B₂NiTa₂ [P4/mbm] by ML-PBEsol -> ρ(300 K) 35.3 μΩ-cm